Q: What does ML-r²SCAN give for CaAm(PO4)2 (C2/c)?
A: The total magnetic moment per atom is 0.388 μB per atom.

Q: What does ML-r2SCAN+rVV10 give for monoclinic ZnTiSiO$_5$ (C2/c, monoclinic)?
A: The energy of cohesion is 6.00 eV atom⁻¹.

Q: What does ML-r²SCAN give for trigonal Zr$_6$RhNb$_2$ (P-3m1, trigonal)?
A: The maximum ρλ over the transport axes is 16.1 ×10⁻¹⁶ Ω m².

Q: What does ML-r2SCAN+rVV10 with HSE06 band edges give for I4mm BaSrTi$_2$O$_6$(110) [perovskite (100)] covered by Pnma K$_2$SO$_4$(001)?
A: The conduction band discontinuity ΔE$_c$ (positive if higher in K$_2$SO$_4$) is 3.01 eV.